Please note that all values here are machine-learned estimates of the indicated method's results, not actual calculations or measurements. Some random noise has been added.

Estimated HSE06 puts the association energy for neutral pair from neutral constituents (energy cost of separating the pair) for the Ni-O pair (Ni_Ga–O_i) in 3C-GaP at about 0.47 eV.
Q: What is the estimated r2SCAN minimum segregation energy (interface minus semiconductor interior, at the most favourable site) for the W_i defect in the interfacial region of La (fcc)/Si(001) (remark: an idealized interface)? A: about -2.2 eV.
The estimated r2SCAN result for the work of separation after relaxation of Au(001) on B-ended NbB$_{2}$(0001) (aluminium diboride type) with hydrogen at a coverage of 0.83 ML where the two meet (remark: not checked against measurements) is about 0.6 J m-2.
If estimated r2SCAN is used for Ir(111) deposited over fluorine at a dose of 3.7e14 cm^-2 on V-ended VB$_{2}$(0001) (aluminium diboride type) (remark: not checked against measurements), the resulting separation energy per unit area (after relaxation, impurity kept on the side that minimizes the energy) is 3.0 J m-2.
